Task: estimate the ML-r2SCAN meta-GGA result for U2Ti4ZnPd2S13 (P3m1, No. 156).
Answer: bulk modulus B 69 GPa

Task: estimate the ML-r²SCAN+rVV10 result for the Ta2Se–ML HfS2 interface.
Answer: unrelaxed interfacial cleavage energy 0.38 J/m2